Machine-learning estimates, not calculations

* La2O3, As on the O site paired with a O vacancy, q = +1, hexagonal: estimated HSE06 kinetic barrier to long-range diffusion 1.9 eV